Zr2Se3 (C2/m) was studied in ML-r²SCAN, where its intensity reflection coefficient at 633 nm equals 31.8 %.
Within ML-r²SCAN, Sc6NbPPd6O10 (P4/mmm) is found to have an intensity reflection coefficient at 633 nm of 30.3 %.
Ag6ZnZr (P-6m2) was studied in ML-r²SCAN, where its intensity reflection coefficient at 633 nm equals 66.1 %.
Within ML-r²SCAN, Y12Co5Ag (Immm) is found to have an intensity reflection coefficient at 633 nm of 54.3 %.
Ca2Ag2Sn (C2/c) was studied in ML-r²SCAN, where its intensity reflection coefficient at 633 nm equals 61.8 %.
Within ML-r²SCAN, V2Mo (Fd-3m) is found to have an intensity reflection coefficient at 633 nm of 62.6 %.
Eu3Gd6Sb9Pd4 (Pm-3m) was studied in ML-r²SCAN, where its intensity reflection coefficient at 633 nm equals 42.4 %.
ScNi3Li2 (P4/mmm) was studied in ML-r²SCAN, where its intensity reflection coefficient at 633 nm equals 60.0 %.
Y6Au5Zn (Cmmm) was studied in ML-r²SCAN, where its intensity reflection coefficient at 633 nm equals 49.7 %.
Hf3Pd (P4/mmm) was studied in ML-r²SCAN, where its intensity reflection coefficient at 633 nm equals 62.7 %.
Within ML-r²SCAN, Ti4C2MgAs (P-6m2) is found to have an intensity reflection coefficient at 633 nm of 47.6 %.
La4SiAs2Te (P2/m) was studied in ML-r2SCAN+rVV10, where its intensity reflection coefficient at 633 nm equals 30.7 %.
ZrTi4Ir5 (P4/mmm) was studied in ML-r²SCAN, where its intensity reflection coefficient at 633 nm equals 54.5 %.
Zr2TiTc9N3 (P-3m1) was studied in ML-r²SCAN, where its intensity reflection coefficient at 633 nm equals 58.4 %.
Within ML-r2SCAN+rVV10, SrCa3Ga6Bi4 (C2/m) is found to have an intensity reflection coefficient at 633 nm of 54.1 %.
Within ML-r²SCAN, Ni2Pt2GaSi (P4mm) is found to have an intensity reflection coefficient at 633 nm of 53.3 %.
Y2Pd3SrGe4 (P-4m2) was studied in ML-r²SCAN, where its intensity reflection coefficient at 633 nm equals 55.9 %.
Within ML-r²SCAN, MgRh2AsP (I4mm) is found to have an intensity reflection coefficient at 633 nm of 49.1 %.
Sc30Zn3Sn2Ru25 (P2/m) was studied in ML-r²SCAN, where its intensity reflection coefficient at 633 nm equals 47.4 %.
CsSr2Ca2SiGe8 (R-3m) was studied in ML-r²SCAN, where its intensity reflection coefficient at 633 nm equals 41.9 %.
Within ML-r²SCAN, MgPd2Ni2 (C2/m) is found to have an intensity reflection coefficient at 633 nm of 64.3 %.
Mg2Ag5Fe (Pbam) was studied in ML-r²SCAN, where its intensity reflection coefficient at 633 nm equals 73.5 %.
Zr5Ti15Al2Sb3 (Pm-3m) was studied in ML-r²SCAN, where its intensity reflection coefficient at 633 nm equals 55.3 %.
ZnMg3 (Pmmn) was studied in ML-r²SCAN, where its intensity reflection coefficient at 633 nm equals 86.4 %.